Surrogate-model predictions for materials that may not exist

With ML-DFT (r2SCAN), we obtain for MoFe5Ni6 (Cmmm) a predicted band gap of 0.0 eV.
Calculations on VCoIrZn (F-43m) with ML-DFT (r2SCAN) yield a shear modulus of 83 GPa.
Calculations on Cu2PAl (Fmmm) with ML-DFT (r2SCAN) yield a plasma frequency of 4.0 eV.
Calculations on amorphous Dy0.7Nb0.3O1.8/GaN with ML-r²SCAN with hybrid band edges (remark: a learned potential made the glass; this method failed a lab check; 4f levels left out) yield an electron barrier of 1.2 eV.
With ML-DFT (r2SCAN), we obtain for Y2MgSn2 (P4/mbm) a plasma frequency of 2.6 eV.
With ML-DFT (r2SCAN), we obtain for Sc2CoGe3 (Cm) a bulk modulus of 102 GPa.
With ML-DFT (r2SCAN), we obtain for an amorphous SiO2/HfO2 gate stack with 75% Sc–25% C oxide dipole layer (remark: a learned potential made the glass; this method failed a lab check; the HfO2 is largely crystalline) a threshold shift of -0.18 V.
Calculations on Pt2NbSi (Cmcm) with ML-DFT (r2SCAN) yield a bulk modulus of 241 GPa.
Calculations on 1L WS2 supported on As(0001) with ML-r²SCAN+rVV10 yield a unrelaxed work of separation of 0.3 J/m².
With ML-DFT (r2SCAN), we obtain for Li5HfMn6N7 (R3m) a resistivity at 300 K of 75 μΩ cm.
With ML-DFT (r2SCAN), we obtain for BaVAg2Ge2Pd8 (Pm) a bulk modulus of 113 GPa.
Calculations on amorphous Ga0.8Be0.2O1.4/Ge with ML-r²SCAN with hybrid band edges (remark: a learned potential made the glass; this method failed a lab check) yield an electron barrier of 0.7 eV.